Estimates for ideal, clean interfaces

I4/mmm WSi2(101) on P63/mmc PtSb(10-10) / ML-r2SCAN+rVV10 / work of interfacial separation 2.09 J m⁻²
Ag(111) on TiAl-ended Ti3AlC(111) (antiperovskite structure) / ML-r2SCAN+rVV10 (remark: this method has passed no lab check, and failed one on pairs that react) / work of separation (WoS) 2.82 J m⁻²
Ag2F(10-10)/Rb2PtC2(10-10) / ML-r2SCAN+rVV10 (remark: this method failed a lab check: work of separation) / work of interfacial separation 0.58 J m⁻²
Ti9Se2(010)/Mo3Ge(100) / ML-r2SCAN+rVV10 / work of interfacial separation 3.27 J m⁻²
FeAl3Si2(100)/SnF3(100) / ML-r2SCAN+rVV10 (remark: this method failed a lab check: work of separation) / work of interfacial separation 0.96 J m⁻²
MnPt(101)/BaMg2Sb2(10-11) / ML-r2SCAN+rVV10 (remark: this method failed a lab check: work of separation) / work of interfacial separation 1.36 J m⁻²
P-3m1 MgCl2(0001) on R-3m AgScO2(0001) / ML-r2SCAN+rVV10 / work of interfacial separation 0.45 J m⁻²
PrOI(001)/Rb2Te(110) / ML-r2SCAN+rVV10 / work of interfacial separation 0.16 J m⁻²
hexagonal Co(10-11)/LaRh(010) / ML-r2SCAN+rVV10 / work of interfacial separation 2.58 J m⁻²
CrO2(100)/Ti8C5(01-12) / ML-r2SCAN+rVV10 / work of interfacial separation 3.91 J m⁻²
WC(10-11)/Nb3Te(100) / ML-r2SCAN+rVV10 / work of interfacial separation 4.23 J m⁻²
TmAu(110)/TiAl3(001) / ML-r2SCAN+rVV10 / work of interfacial separation 2.64 J m⁻²
Ba3SnO(100)/Fe4N(100) / ML-r2SCAN+rVV10 / work of interfacial separation 1.85 J m⁻²
LaCu2(10-11)/SmRh(110) / ML-r2SCAN+rVV10 / work of interfacial separation 2.29 J m⁻²
HoAuSn(110)/BiOCl(001) / ML-r2SCAN+rVV10 / work of interfacial separation 0.7 J m⁻²
LaPt2(110)/MoB(001) / ML-r2SCAN+rVV10 / work of interfacial separation 3.23 J m⁻²